Al₂O₃–P₂O₅–MgO glass (74.3 mol% Al₂O₃, 9.2 mol% P₂O₅, 16.5 mol% MgO) by ML-r2SCAN+rVV10 (remark: a learned potential made the glass) -> density ρ 3.04 g cm⁻³
ErS contact to β-Ga₂O₃(100) by ML-r2SCAN meta-GGA -> interface energy per unit area -3.24 J/m²